Estimates for ideal, clean interfaces

| Formula | Theory | Remark | Separation work [J/m^2] |
|---|---|---|---|
| Fd-3m LuRh2(100) on P4/nmm ZrSiS(001) | ML-r2SCAN+rVV10 | - | 1.9 |
| monoclinic TiS3 (001)/cubic PbTe (100) | ML-r2SCAN+rVV10 | - | 0.3 |
| cubic Ir (110)/inverse perovskite Ti3InN (100) | ML-r2SCAN+rVV10 | - | 5.3 |
| rhombohedral BaSiF6 (10-10)/tetragonal PtS (001) | ML-r2SCAN+rVV10 | - | 0.4 |
| NaCl-type InTe (111)/monoclinic Ba2TiO4 (001) | ML-r2SCAN+rVV10 | this method failed a lab check: work of separation | 0.5 |
| orthorhombic CaTi2O4 (010)/cubic LaPb3 (111) | ML-r2SCAN+rVV10 | - | 1.4 |
| cubic Co2MnSi (111)/cubic SrMg (111) | ML-r2SCAN+rVV10 | - | 2.7 |
| trigonal ZrS2 (0001)/cubic MgSe2 (110) | ML-r2SCAN+rVV10 | - | 0.3 |